Estimated by a model fitted to DFT

cubic TmTl(111)/hexagonal Be(10-10) interface / ML-r²SCAN+rVV10 / interfacial work of separation: 2.2 J m-2
hexagonal TaGe$_2$(10-11)/trigonal Cs$_2$PtC$_2$(11-20) interface / ML-r²SCAN+rVV10 (remark: this method failed a lab check: work of separation) / interfacial work of separation: 0.9 J m-2
cubic AlSb(111)B/rhombohedral Bi$_4$Te$_3$(10-14) interface / ML-r²SCAN+rVV10 / interfacial work of separation: 0.9 J m-2
La(001) in contact with Mo$_2$N(001) / ML-r²SCAN+rVV10 (remark: this method has passed no lab check, and failed one on pairs that react) / interfacial work of separation: 2.5 J m-2
cubic TbZn(100)/cubic Ti$_3$AlC(111) interface / ML-r²SCAN+rVV10 / interfacial work of separation: 3.3 J m-2
Ag(001) in contact with LaPO$_4$(001) / ML-r²SCAN+rVV10 (remark: this method failed a lab check: a work of adhesion's change between two substrates) / interfacial work of separation: 0.6 J m-2
orthorhombic CaNb$_2$O$_6$(010)/cubic Na$_2$Te(110) interface / ML-r²SCAN+rVV10 / interfacial work of separation: 0.8 J m-2
hexagonal WN(10-12)/orthorhombic BiCuS$_2$(001) interface / ML-r²SCAN+rVV10 (remark: this method failed a lab check: work of separation) / interfacial work of separation: 2.7 J m-2